Values estimated by a neural network for possibly hypothetical materials (not simulated directly).

With ML-r2SCAN meta-GGA, we obtain for YAg5F8 (I-4m2) a stabilisation energy of the electron polaron of 119 meV.

Calculations on Ag2MgF4 (Cmmm) with ML-r2SCAN meta-GGA yield a stabilisation energy of the electron polaron of 131 meV.

With ML-r²SCAN+rVV10 and r²SCAN, we obtain for rhombohedral Rb$_6$OCl$_4$ (R-3c) a stabilisation energy of the electron polaron of 99 meV.

With ML-r2SCAN meta-GGA, we obtain for triclinic NaLi$_2$BAs$_2$O$_8$ (P-1) a stabilisation energy of the electron polaron of 183 meV.

Calculations on triclinic Na$_6$PdGe$_2$S$_8$ (P-1) with ML-r²SCAN+rVV10 and r²SCAN yield a stabilisation energy of the electron polaron of 95 meV.

With ML-r2SCAN meta-GGA, we obtain for trigonal Sr$_3$Zn$_3$(TeO$_6$)(NbO$_4$)$_2$ (P321) a stabilisation energy of the electron polaron of 177 meV.

With ML-r2SCAN meta-GGA, we obtain for orthorhombic KZnSi$_3$Sb$_2$HO$_{11}$ (P2$_1$2$_1$2$_1$) a stabilisation energy of the electron polaron of 264 meV.

Calculations on rhombohedral ZnGa$_4$P$_4$S (R3m) with ML-r2SCAN meta-GGA yield a stabilisation energy of the electron polaron of 15 meV.

With ML-r2SCAN meta-GGA, we obtain for gunningite (ZnSO$_4$·H$_2$O) a stabilisation energy of the electron polaron of 170 meV.

With ML-r2SCAN meta-GGA, we obtain for rhombohedral NaScO$_2$ (R-3m) a stabilisation energy of the electron polaron of 246 meV.

With ML-r2SCAN meta-GGA, we obtain for monoclinic AlTaO$_4$ (C2/m) a stabilisation energy of the electron polaron of 311 meV.

Calculations on hexagonal BaSr$_7$Hg$_2$Te$_{10}$ (P6$_3$/m) with ML-r²SCAN+rVV10 and r²SCAN yield a stabilisation energy of the electron polaron of 24 meV.

Calculations on K3NaMg2Si2O8 (Pca21) with ML-r2SCAN meta-GGA yield a stabilisation energy of the electron polaron of 174 meV.

With ML-r²SCAN+rVV10 and r²SCAN, we obtain for orthorhombic SrSnS$_3$ (Pnma) a stabilisation energy of the electron polaron of 45 meV.

With ML-r2SCAN meta-GGA, we obtain for ZnAs2O4 (P4/nmm) a stabilisation energy of the electron polaron of 160 meV.

With ML-r²SCAN+rVV10 and r²SCAN, we obtain for Ba2Al2Se5 (C2/c) a stabilisation energy of the electron polaron of 52 meV.

With ML-r2SCAN meta-GGA, we obtain for Ba3Ga2Th4O14 (P321) a stabilisation energy of the electron polaron of 160 meV.

With ML-r²SCAN+rVV10 and r²SCAN, we obtain for rhombohedral CaMgSeS (R3m) a stabilisation energy of the electron polaron of 66 meV.

With ML-r2SCAN meta-GGA, we obtain for monoclinic Sc$_2$S$_3$ (C2/m) a stabilisation energy of the electron polaron of 59 meV.

Calculations on rhombohedral Sr$_2$P$_2$PtO$_8$F$_4$ (R3m) with ML-r²SCAN+rVV10 and r²SCAN yield a stabilisation energy of the electron polaron of 289 meV.

With ML-r²SCAN+rVV10 and r²SCAN, we obtain for monoclinic P$_2$OS$_2$ (C2/m) a stabilisation energy of the electron polaron of 58 meV.

With ML-r2SCAN meta-GGA, we obtain for monoclinic CoH$_6$C$_4$O$_6$ (P2$_1$/c) a stabilisation energy of the electron polaron of 252 meV.

Calculations on triclinic CH$_3$NH$_3$Na$_2$InSi(BF$_4$)$_2$F$_6$ (P1) with ML-r2SCAN meta-GGA yield a stabilisation energy of the electron polaron of 239 meV.

Calculations on trigonal CsSb(SO$_4$)$_2$ (P-3) with ML-r2SCAN meta-GGA yield a stabilisation energy of the electron polaron of 280 meV.

Calculations on tetragonal ordered SrSe$_{0.5}$S$_{0.5}$ (I-42d) with ML-r²SCAN+rVV10 and r²SCAN yield a stabilisation energy of the electron polaron of 50 meV.

Calculations on triclinic Sr$_4$InSnN$_5$ (P-1) with ML-r2SCAN meta-GGA yield a stabilisation energy of the electron polaron of 49 meV.

With ML-r2SCAN meta-GGA, we obtain for BaSeO3 (P21/m) a stabilisation energy of the electron polaron of 185 meV.

With ML-r²SCAN+rVV10 and r²SCAN, we obtain for Mg2CdZnO4 (I-42m) a stabilisation energy of the electron polaron of 70 meV.

Calculations on monoclinic KNaNd$_2$SiGeO$_8$ (P2$_1$) with ML-r²SCAN+rVV10 and r²SCAN yield a stabilisation energy of the electron polaron of 145 meV.

With ML-r2SCAN meta-GGA, we obtain for trigonal BaSrZn$_2$O$_2$Te$_2$ (P3m1) a stabilisation energy of the electron polaron of 30 meV.

With ML-r²SCAN+rVV10 and r²SCAN, we obtain for triclinic ZnInTlTeS$_3$ (P1) a stabilisation energy of the electron polaron of 15 meV.

With ML-r²SCAN+rVV10 and r²SCAN, we obtain for monoclinic KNdSnS$_4$ (P2$_1$) a stabilisation energy of the electron polaron of 71 meV.